Source of all values: a machine-learned model estimating the named method's output, not calculations or measurements. Some random noise has been added.

Next is substitutional B on the Si site at the interface that Si (100) forms with Hf3Ge2 (remark: an idealized interface), where ML-estimated r2SCAN meta-GGA puts the segregation energy (negative when the best interface site is more stable than a site inside the semiconductor) at -1.3 eV.
For substitutional Be on the Ge site at an interface site in the Ca5Ge3 (relaxed from COD 1525750)/Ge (100) stack (remark: an idealized interface), we find the ML-estimated r2SCAN meta-GGA segregation energy (negative when the best interface site is more stable than a site inside the semiconductor) to be about -1.1 eV.
If you need the binding energy (positive if they attract) (between neutral defects) for a substitutional oxygen dopant neighboring a substitutional hafnium dopant in diamond-cubic Ge (Fd-3m), ML-estimated HSE06 hybrid DFT gives 3.6 eV.
For reference, the ML-estimated HSE06 hybrid DFT binding energy (positive if they attract) (between neutral defects) for a tantalum dopant on a silicon site next to a selenium dopant on a germanium site in zinc-blende Si0.5Ge0.5 (an ordered alloy) is about 1.39 eV.
We consider a vacancy decorated with one C and two B on adjacent substitutional sites in α-germanium (remark: all defects neutral), for which the ML-estimated HSE06 hybrid DFT total cluster binding energy is 0.0 eV.
Applied to Hf on Zn's site next to interstitial Mn in zinc-blende ZnSe (F-43m), ML-estimated HSE06 hybrid DFT gives the binding energy (positive if they attract) (between neutral defects) as 1.1 eV.
The predicted separation energy per unit area (after relaxation, impurity kept on the side that minimizes the energy) for TiSi (210) (FeB type) covered first with 8.9e14 O atoms per square centimetre and then with CuAu (101) (remark: this method has passed no lab check, and failed one on pairs that react), using ML-estimated r²SCAN+rVV10, is about 0.7 J/m2.
Question: For an interface holding 1.0e15 atoms/cm² of Ti between Cr (110) and Zr-terminated SrZrO3 (101) (orthorhombic perovskite type) (remark: this method failed a lab check: a work of adhesion's change between two substrates), what is the work of separation after relaxation in ML-estimated r²SCAN+rVV10? Answer: 2.1 J/m2.
Going by ML-estimated r2SCAN meta-GGA, the interfacial segregation energy for interstitial F at the Ir (fcc)/Si (110) interface (remark: an idealized interface) should be about -1.4 eV.
Within ML-estimated r2SCAN meta-GGA, the work of separation (relaxed, with the impurity staying on whichever surface gives the lower energy) for the Mo (110)-on-ZrO2 (101) (tetragonal zirconia structure) interface carrying 5.9 atoms/nm² of S (remark: not checked against measurements) comes to 0.36 J/m2.
Within the ML-estimated r2SCAN meta-GGA approximation, the dopant segregation energy (positive if the dopant prefers the semiconductor interior to every interface site) for Mg occupying one Ge site at the junction of Sn and Ge (111) (remark: an idealized interface) takes the value about -0.90 eV.
ML-estimated r²SCAN+rVV10 puts the relaxed interfacial work of separation for an overlayer of Cu (001) on HfO2 (-111) (baddeleyite structure) with an amount of B equivalent to 0.57 ML at the buried interface (remark: this method failed a lab check: a work of adhesion's change between two substrates) at 1.2 J/m2.
In the case of the Si_Ge substitutional defect at the Cr3Ge (A15)/Ge (111) interface (remark: an idealized interface), the solute segregation energy (energy with the dopant at its preferred interface site less that with it in the semiconductor) from ML-estimated r2SCAN meta-GGA is -0.8 eV.
The ML-estimated r2SCAN meta-GGA functional places the relaxed work of adhesion for Mg (0001) bonded to Ti-terminated Ti2AlN (0001) (211 MAX type) with Al at 11.1 atoms per nm² in between (remark: not checked against measurements) at 1.79 J/m2.
